According to ML-r2SCAN with HSE06 band edges, the AlN (000-1)/PdGe interface (remark: this method failed a lab check) has a barrier height ΦBn of 3.00 eV.

At the ML-r2SCAN with HSE06 band edges level, ZrNi3 on F-terminated diamond(001) (remark: this method failed a lab check) shows a barrier height ΦBn of 0.84 eV.

According to ML-r2SCAN with HSE06 band edges, Y2C on AlSb(110) (remark: this method failed a lab check) has a barrier height ΦBn of 0.72 eV.

At the ML-r2SCAN with HSE06 band edges level, the c-BN (001)/Lu3Si5 interface (remark: this method failed a lab check) shows a barrier height ΦBn of 3.32 eV.

At the ML-r2SCAN with HSE06 band edges level, the InGaP2 (110)/ScGa3 interface (remark: this method failed a lab check) shows a barrier height ΦBn of 0.71 eV.

At the ML-r2SCAN with HSE06 band edges level, the AlN (000-1)/C49-TiSi2 interface (remark: this method failed a lab check) shows a barrier height ΦBn of 2.27 eV.

At the ML-r2SCAN with HSE06 band edges level, the AlSb (001)/VPt3 interface (remark: this method failed a lab check) shows a barrier height ΦBn of 1.07 eV.

According to ML-r2SCAN with HSE06 band edges, ZrAg on α-Ga2O3(0001) (remark: this method failed a lab check) has a barrier height ΦBn of 0.08 eV.

According to ML-r2SCAN with HSE06 band edges, ZrPd3 on AlGaN2(000-1) (remark: this method failed a lab check) has a barrier height ΦBn of 2.00 eV.

At the ML-r2SCAN with HSE06 band edges level, the GaSb (110)/TiPt8 interface (remark: this method failed a lab check) shows a barrier height ΦBn of 0.41 eV.

According to ML-r2SCAN with HSE06 band edges, the Ge (100)/α-FeSi2 interface (remark: this method failed a lab check) has a barrier height ΦBn of 0.65 eV.

According to ML-r2SCAN with HSE06 band edges, Sc3In on InAlAs2(001) (remark: this method failed a lab check) has a barrier height ΦBn of 0.22 eV.

According to ML-r2SCAN with HSE06 band edges, Er5Si3 on ZnO(0001) (remark: this method failed a lab check; 4f levels left out) has a barrier height ΦBn of -0.43 eV.

According to ML-r2SCAN with HSE06 band edges, the SiGe (110)/Sc5Pb3 interface (remark: this method failed a lab check) has a barrier height ΦBn of 0.51 eV.

At the ML-r2SCAN with HSE06 band edges level, NiSi2 on AlGaN2(0001) (remark: this method failed a lab check) shows a barrier height ΦBn of 1.35 eV.

At the ML-r2SCAN with HSE06 band edges level, the InGaP2 (001)/CuZn interface (remark: this method failed a lab check) shows a barrier height ΦBn of 0.89 eV.